ML estimates for known or invented materials

Calculations on praseodymium scandium antimonide (Pr₂ScSb₃) (Immm, #71) with ML-HSE06 (remark: 4f levels left out) yield a predicted band gap of 0.00 eV.
Calculations on GeSn (F-43m, #216) with ML-HSE06 yield a predicted band gap of 0.28 eV.
With ML-HSE06, we obtain for CsTlBr₂Cl₁₀F₂ (I4mm, #107) a predicted band gap of 3.01 eV.
With ML-HSE06, we obtain for lead cadmium oxide (PbCd₅O₆) (C2/m, #12) a predicted band gap of 0.78 eV.
With ML-DD-r²SCANH with spin-orbit coupling, we obtain for barium zirconium oxide (BaZr₂O₅) (Cmcm, #63) a predicted band gap of 6.36 eV.
With ML-HSE06, we obtain for Li₄CaSi₂Zr₂ (P-3m1, #164) a predicted band gap of 0.00 eV.
Calculations on francium rhodium oxide (Fr₄RhO₅) (I4, #79) with ML-HSE06 yield a predicted band gap of 2.06 eV.
With ML-HSE06, we obtain for LiIn₂Al₂Sb₃Se₂ (I-4m2, #119) a predicted band gap of 1.17 eV.